Estimates from a network trained on simulations for materials that may not exist (not calculations).

| formula | functional | remark | electron barrier [eV] |
|---|---|---|---|
| tetragonal Ta₄N₅ (100)/cubic BN (110) Schottky contact | ML-r2SCAN+rVV10 with HSE06 band edges | this method failed a lab check | 2.87 |
| α-Al (111)/orthorhombic P (010) Schottky contact | ML-r2SCAN+rVV10 with HSE06 band edges | this method failed a lab check | 0.27 |